These calculated values have been blurred a little, so none is exact.

Property: substitutional impurity energy in the fifth atomic plane of silicon, referenced to the principal interfacial site; system: Mg in place of Ge or Si at the interface of Ge on Si(110) (1.59×10¹⁴ per cm²); approximate r²SCAN value: 0.94 eV.
Approximate HSE06 | oxygen sitting on arsenic or phosphorus sites where the In0.5Ga0.5As layer meets the underlying InP(001) (incorporated dose: 1.43x10^14 at/cm2) | E(solute at interface) − E(solute in bulk InP) | -0.03 eV
According to approximate HSE06, the binding energy of the complex (Pt_Si^0 + S_Si^+1 → (Pt_Si-S_Si)^+1, positive means attraction) for Pt on Si's site next to S on Si's site in diamond cubic Si (Fd-3m) equals about 1.32 eV.
The approximate r²SCAN result for the ΔE_m for 3D migration of Si hopping between interstitial positions in AlAs (aluminum arsenide) (No. 216, zinc-blende, neutral charge state) (remark: At the highest saddle the closed shell isn't the lowest electronic state; If the spin changes on the way, to 2 unpaired electrons, the barrier in r2SCAN could be as low as 0.52 eV) is about 0.2 eV.
For the E(solute at interface) − E(solute in bulk In0.5Ga0.5As) for substitutional Sn on the Al, Ga or In site at the In0.5Al0.5As/In0.5Ga0.5As(001) heterointerface (incorporated dose: 0.72x10^14 at/cm2), the approximate r²SCAN value is about 0.0 eV.
Our approximate r²SCAN (VASP, relaxed, k points: 4) estimate of the ΔΦ_Bn for the Ga-for-Ge substitution at plane 5, site 3 (1 Ge + 3 Si coordination) in a-Ti0.50(Si,Ge)0.50-on-Si0.5Ge0.5 contact sample 4 is about 0.61 eV.
The value we adopt for the approximate r²SCAN energy of segregation per defect of the Ru (21-30) grain boundary with C at interstitial site 1 is about -1.26 eV.
Note that the approximate HSE06 (VASP, unrelaxed) energy of segregation from the bulk for the Ga-for-Ge substitution at plane 3, site 3 (2 Ge + 2 Si coordination) in a-Ti0.50(Si,Ge)0.50-on-Si0.5Ge0.5 contact sample 10 is -0.34 eV.
